Machine-learning estimates, not calculations

Within ML-estimated r2SCAN+rVV10, Pm-3m NdCd(110) on Pm-3m TmIn3(110) is found to have a work of separation of 1.94 J m⁻². Within ML-estimated r2SCAN+rVV10, Cmcm TiSi2(001) on I4/mmm In(110) is found to have a work of separation of 1.4 J m⁻². Pm-3m Ti3AlN(110) on Cmce KO(110) was studied in ML-estimated r2SCAN+rVV10 (remark: this method failed a lab check: work of separation), where its work of separation equals 3.3 J m⁻². Within ML-estimated r2SCAN+rVV10, NaCl(100) with a CuInSe2(101) overlayer is found to have a work of separation of 0.19 J m⁻². In2Si2O7(110) with a BaO(100) overlayer was studied in ML-estimated r2SCAN+rVV10, where its work of separation equals 1.16 J m⁻². a Pt(001) coating on TiC(001) was studied in ML-estimated r2SCAN+rVV10 (remark: this method has passed no lab check, and failed one on pairs that react), where its work of separation equals 3.38 J m⁻². InGaAs2(001) [zincblende (100)] with a TlBr(100) overlayer was studied in ML-estimated r2SCAN+rVV10, where its work of separation equals 0.5 J m⁻². Within ML-estimated r2SCAN+rVV10, Pt2Si(112) with a TiSe(10-10) overlayer is found to have a work of separation of 1.4 J m⁻². Within ML-estimated r2SCAN+rVV10, TcP3(100) with a Nb3S4(10-10) overlayer (remark: this method failed a lab check: work of separation) is found to have a work of separation of 1.61 J m⁻². Pm-3m PrB6(111) on P63/mmc Ti2AlN(0001) was studied in ML-estimated r2SCAN+rVV10, where its work of separation equals 4.06 J m⁻². Within ML-estimated r2SCAN+rVV10, P4132 Nb3Al2C(100) on Fm-3m TiC(100) is found to have a work of separation of 3.38 J m⁻². Pr2O2S(01-11) with a Pt(110) overlayer was studied in ML-estimated r2SCAN+rVV10 (remark: this method failed a lab check: work of separation), where its work of separation equals 1.84 J m⁻².